{"formula": "Pt(001) on a Hf-terminated HfB2(0001) (aluminium diboride structure) substrate", "xc": "ML-r²SCAN+rVV10", "remark": "this method failed a lab check", "reversible work per unit area to separate the interface into two free surfaces [J m⁻²]": 6.35}
{"formula": "Bi(0001) on a ZnAl2O4(001) (spinel structure) substrate", "xc": "ML-r²SCAN+rVV10", "remark": "this method failed a lab check", "reversible work per unit area to separate the interface into two free surfaces [J m⁻²]": 0.36}